Compound & Symmetry & Method & Least unscreened plasma energy over polarisations [eV] \\
\hline
Th2NiAgAl & P21/m & ML-DFT (r2SCAN) & 2.29 \\